Surrogate-model predictions

* I4/mmm VNi3(112) on Fd-3m LaPt2(111): ML-r2SCAN+rVV10 work of separation per unit area 3.46 J m-2
* P63/mmc V2GaC(10-10) on P63/mmc PdTe(10-10): ML-r2SCAN+rVV10 work of separation per unit area 1.23 J m-2
* Hf2Ge (211) deposited on Cu15Si4 (110): ML-r2SCAN+rVV10 work of separation per unit area 3.41 J m-2
* Ta2B (211) deposited on TiN (100): ML-r2SCAN+rVV10 work of separation per unit area 2.51 J m-2